Estimated by a model fitted to DFT

ML-predicted r2SCAN+rVV10 run on CoAl2O4 (100)/AgCuS (010) junction finished: interfacial work of separation = 1.48 J/m2
ML-predicted r2SCAN+rVV10 run on NbO (100)/Ba2CaWO6 (001) junction (remark: this method failed a lab check: work of separation) finished: interfacial work of separation = 3.91 J/m2
ML-predicted r2SCAN+rVV10 run on NbGa3 (001)/CoB (110) junction finished: interfacial work of separation = 3.71 J/m2
ML-predicted r2SCAN+rVV10 run on Fm-3m NaH(100) on P42/mnm Bi2MgO6(110) finished: interfacial work of separation = 3.48 J/m2